Neural-network predictions for possibly hypothetical materials (not simulated directly)

compound & symmetry & theory & electronic polarizability volume [Å³ per formula unit] \\
\hline
copper titanium tungsten sulfide Cu$_6$TiWS$_8$ & F-43m & ML-r2SCAN+rVV10 and HSE06 & 47.5 \\
Y$_4$GeS$_7$ & Cm & ML-r2SCAN and HSE06 & 44.0 \\
lutetium molybdenum oxide Lu$_7$Mo$_7$O$_{30}$ & R-3 & ML-PBEsol+U & 60.9 \\
magnesium aluminum antimonide Mg$_3$AlSb$_3$ & Pnma & ML-r²SCAN & 34.5 \\
sodium magnesium chloride Na$_3$MgCl$_5$ & P-1 & ML-r2SCAN and r2SCAN+rVV10 & 16.2 \\
vanadium chromium bismuth oxide VCr$_8$BiO$_{15}$ & P-1 & ML-HSE & 34.9 \\
Li$_4$CaFe$_2$NiF$_{14}$ & P321 & ML-HSE & 16.7 \\
SrCoO2 & Cmcm & ML-PBEsol+U & 7.5 \\
barium manganese antimonide BaMn$_2$Sb$_2$ & I4/mmm & ML-r2SCAN+rVV10 and HSE06 & 24.2 \\
Cs2CrSe4 & Pnma & ML-HSE & 32.3 \\
beta-K2SO4-type dipotassium selenate & - & ML-r²SCAN & 9.0 \\
PAsO$_4$ & Imma & ML-r2SCAN+U and HSE06 & 7.6 \\